# A fitted model's guesses (not first-principles results)

tetragonal SrWO4(001)/SiO2(001) [I-42d] stack
functional: ML-r2SCAN+rVV10 with HSE06 band edges
ΔEv (film relative to the substrate): 0.57 eV

NiO5PSb (P212121)
functional: ML-r2SCAN+U
bulk elastic modulus: 64 GPa

MoNa3O4 (P2/c)
functional: ML-HSE06
estimated energy band gap: 1.81 eV

BiMoSnTa (P63/mmc), Ta vacancy hopping, path: the easiest
functional: ML-r2SCAN on a learned potential's paths
migration barrier: 2.35 eV

C5Hf4Zr2 (C2/m)
functional: ML-r2SCAN
heat of formation: -1.02 eV per atom

In4Pd5Zn (P4/mmm)
functional: ML-r2SCAN
estimated energy band gap: 0.00 eV

Bi4MnPd (P2/m)
functional: ML-r2SCAN+rVV10
heat of formation: -0.10 eV per atom

Co3Hf (Pm-3m)
functional: ML-r2SCAN
estimated energy band gap: 0.00 eV

cubic AlAs(110)/tetragonal BaS3(100) stack
functional: ML-r2SCAN+rVV10 with HSE06 band edges
ΔEv (film relative to the substrate): 0.62 eV

C9Mg6Si2Ta12U (Pm)
functional: ML-r2SCAN
heat of formation: -0.48 eV per atom

amorphous GeO2-Y2O3-TiO2 (18 mol% TiO2 and 12.4 mol% Y2O3, balance GeO2)
functional: ML-HSE06
remark: a learned potential made the glass
estimated Eg (with band tails): 4.64 eV

BaSnO3/BiInO3 on Ba0.5Sr0.5Zr0.75Hf0.25O3(001)
functional: an ML model of a dielectric-dependent hybrid + SOC
remark: this method failed a lab check
ΔEv (first layer relative to the second layer): -1.10 eV